Q: What does ML-HSE06 hybrid DFT give for PbLuCuSe3 [Cmcm]?
A: The electronic permittivity is 9.

Task: estimate the ML-r2SCAN with HSE06 band edges result for Nb at the Hf position (Nb_{Hf}) in Ba4Hf3O10 [I4/mmm, no. 139] (optimal growth conditions for forming the defect) (remark: further charges may be stable).
Answer: formation energy with Fermi level in mid gap -0.2 eV

Q: What does ML-optB86b-vdW give for Li4YbPS6 [P21]?
A: The energy of formation is -1.2 eV per atom.

Task: estimate the ML-r2SCAN meta-GGA result for Al2O8Sr3Ti [P21, no. 4].
Answer: shear modulus 54 GPa

Task: estimate the ML-HSE06 hybrid DFT result for V on Pd's site in Pd3P2S8 [P-3m1] (remark: further charges may be stable).
Answer: transition level above valence band (+1/0) 1.3 eV

Q: What does ML-r2SCAN with HSE06 band edges give for Sb at the Sn position (Sb_{Sn}) in As2BeSn [I-42d, no. 122] (remark: further charges may be stable)?
A: The transition level above valence band (+1/0) is 0.9 eV.

Task: estimate the ML-DFT (PBEsol) result for CoRh7 [I4/mmm, no. 139].
Answer: resistivity at 300 K 12 μΩ cm

Q: What does ML-RPBE give for the (01-11) surface of MoReOsC [P3m1]?
A: The adsorption energy of C by RPBE is 1.1 eV.

Task: estimate the ML-r2SCAN+rVV10 result for CuPtS2 [P42/m, no. 84].
Answer: energy of formation -0.4 eV per atom

Q: What does ML-r2SCAN meta-GGA give for KPt4Th [R32, no. 155]?
A: The energy of formation is -0.8 eV per atom.

Q: What does ML-r2SCAN meta-GGA give for the (102) surface plane of KRhSb6 [P4/nmm, no. 129]?
A: The work function is 4.0 eV.

Task: estimate the ML-r2SCAN meta-GGA result for the (101) surface of La2CuGa7 [P4mm].
Answer: surface energy 1.0 J/m²

Q: What does ML-r2SCAN, quasi-harmonic to first order give for Ga6In6LiTb4 [Im-3m, no. 229]?
A: The mean linear thermal expansion at 300 K by r2SCAN is 18 10⁻⁶/K.

Q: What does ML-r2SCAN meta-GGA give for the Ag(Hf) alloy at 850 K?
A: The free energy of segregation to grain boundaries is -0.1 eV.

Q: What does ML-r2SCAN meta-GGA give for BiGePd2 [Pmc21, no. 26]?
A: The predicted band gap is 0.0 eV.

Q: What does ML-r2SCAN+rVV10 with HSE06 band edges give for a rhombohedral Sr2NBr(10-14)/orthorhombic Ag3PS4(100) stack?
A: The valence offset (film less substrate) is 0.7 eV.

Task: estimate the ML-r2SCAN meta-GGA result for Pt2S2Y7 [R-3, no. 148].
Answer: shear modulus 30 GPa

Q: What does ML-r2SCAN meta-GGA give for SrAg5Zn [P2/m]?
A: The predicted band gap is 0.0 eV.

Task: estimate the ML-r2SCAN+rVV10 with HSE06 band edges result for Se at the Sb position (Se_{Sb}) in CaKSb [P21/m, no. 11] (optimal growth conditions for forming the defect) (remark: further charges may be stable).
Answer: formation energy with Fermi level in mid gap 0.5 eV

Q: What does ML-r2SCAN meta-GGA give for BrCsF2 [R-3m, no. 166]?
A: The hole mass is 6 m_e.

Task: estimate the ML-r2SCAN meta-GGA result for the (021) surface plane of Li4Lu2O5 [Cmmm, no. 65].
Answer: surface energy 0.9 J/m²

Task: estimate the ML-r2SCAN meta-GGA result for the (01-11) surface plane of Ti2W [P-3m1, no. 164].
Answer: surface energy 2.3 J/m²

Task: estimate the ML-r2SCAN+U result for FeInO8P2 [I-4m2, no. 119] (at a temperature of 300 K).
Answer: isotopically pure lattice thermal conductivity 5 W/(m K)

Task: estimate the ML-r2SCAN meta-GGA result for the (100) surface plane of Ca3Pd3Zn2 [Cmcm, no. 63].
Answer: work function 3.2 eV

Task: estimate the ML-r2SCAN+U+rVV10 result for Br6Cl2Fe2Pu [P-3, no. 147].
Answer: mean electron mass 13 electron masses

Q: What does ML-HSE06 + SOC give for In0.3125Ga0.6875N/In0.375Al0.5625Ga0.0625N on Al0.4375Ga0.5625N(0001) (remark: this method failed a lab check)?
A: The hole barrier from the first layer into the second is 0.3 eV.

Q: What does an ML model of the study of a defect (r2SCAN, against HSE06's band edges) give for a H interstitial defect (H_{i}) in zinc oxide [Fm-3m, no. 225] (remark: further charges may be stable)?
A: The defect's formation energy in mid-gap, under the growth that favours it is 0.8 eV.

Task: estimate the ML-HSE06 + SOC result for the Al0.75In0.25P/In0.1875Al0.75Ga0.0625As heterojunction on a (001) GaAs substrate (remark: this method failed a lab check).
Answer: hole barrier from the first layer into the second -0.5 eV

Q: What does ML-r2SCAN+rVV10 give for amorphous silicon-arsenic-tellurium-selenium (33 at.% Si, 22 at.% As, 18 at.% Te and 27 at.% Se) (remark: a learned potential made the glass)?
A: The Young's modulus is 22 GPa.

Q: What does ML-r2SCAN meta-GGA give for Ag3Bi2O12V3 [C2/c, no. 15]?
A: The hole mass is 6 m_e.

Q: What does ML-HSE06 + SOC give for the Zn0.6875Hg0.3125S/Hg0.25Zn0.1875Mg0.5625S heterojunction on a (001) GaAs substrate (remark: this method failed a lab check)?
A: The electron barrier from the first layer into the second is 0.3 eV.

Q: What does ML-r2SCAN+rVV10 give for Bi2CuGe2S10Y [P-1, no. 2]?
A: The energy of formation is -0.6 eV per atom.